Machine-learning estimates.

We ran ML-r²SCAN on the (201) surface of Pd5Zn2P in Pbam, #55 and found that its surface energy is 1.24 J/m^2.
When the (100) surface of ZnMnGe in P4/nmm, #129 is calculated with ML-r²SCAN, the surface energy is 1.05 J/m^2.